# Machine-learning estimates for real and hypothetical materials (not simulated directly)

ML-DFT (r2SCAN) gives AgCoS₂ (I-42d) (absolute temperature 300 K) a median mean free path of heat-carrying phonons of 25 nm.

ML-r²SCAN+rVV10 predicts that HgAl2Te4 (I-4) (at 300 K) has a median mean free path of heat-carrying phonons of 79 nm.

ML-DFT (r2SCAN) predicts that Cu₄As₇PO₂₄ (P1) (absolute temperature 300 K) has a median mean free path of heat-carrying phonons of 18 nm.

ML-DFT (r2SCAN) predicts that Zn₃Fe₂GeS₈ (Pc) (absolute temperature 300 K) has a median mean free path of heat-carrying phonons of 123 nm.

ML-r²SCAN+U gives Be3Mn4Ge3O12Se (P-43n) (at 300 K) a median mean free path of heat-carrying phonons of 154 nm.

ML-DFT (r2SCAN) gives Na₂Li₂ZrF₈ (P-42c) (absolute temperature 300 K) a median mean free path of heat-carrying phonons of 8 nm.

ML-DFT (r2SCAN) predicts that Sr₃ThMg₆Zr₂W₃N₁₆ (P2₁/c) (absolute temperature 300 K) has a median mean free path of heat-carrying phonons of 43 nm.

ML-r²SCAN+U gives CaCo₂F₆ (P-31m) (absolute temperature 300 K) a median mean free path of heat-carrying phonons of 18 nm.

ML-r²SCAN+U predicts that K₃Ni(CO₃)(PO₄) (P2₁/m) (absolute temperature 300 K) has a median mean free path of heat-carrying phonons of 8 nm.

ML-DFT (r2SCAN) predicts that MnTh2Te5 (C2/c) (at 300 K) has a median mean free path of heat-carrying phonons of 17 nm.

ML-r²SCAN+rVV10 predicts that K₁₈ZrH₁₂S₅ (Pc) (absolute temperature 300 K) has a median mean free path of heat-carrying phonons of 17 nm.

ML-DFT (r2SCAN) predicts that La₃NSe₃ (Pnma) (absolute temperature 300 K) has a median mean free path of heat-carrying phonons of 13 nm.